Surrogate-model predictions for materials that may not exist (not simulated directly).

Q: What does ML-r2SCAN+rVV10 give for Y$_{5}$ScN$_{6}$ (yttrium scandium nitride) (C2/m)?
A: The estimated VBM–CBM gap is 0.49 eV.

Q: What does ML-HSE06 + SOC give for Ge/GaAs$_{0.3125}$P$_{0.6875}$ (substrate: Si$_{0.5}$Ge$_{0.5}$(001)) (remark: this method failed a lab check)?
A: The valence band offset ΔE$_{v}$ (positive if lower in GaAs$_{0.3125}$P$_{0.6875}$) is 0.90 eV.

Q: What does ML-r2SCAN and PBEsol+U give for La$_{6}$ZnSn$_{2}$S$_{14}$ (lanthanum zinc tin sulfide) (P3)?
A: The ε(0) is 19.3.

Q: What does ML-HSE06 + SOC give for GaAs$_{0.5}$Sb$_{0.5}$/AlAs$_{0.125}$Sb$_{0.875}$ (substrate: AlAs(001)) (remark: this method failed a lab check)?
A: The valence band offset ΔE$_{v}$ (positive if lower in AlAs$_{0.125}$Sb$_{0.875}$) is 0.05 eV.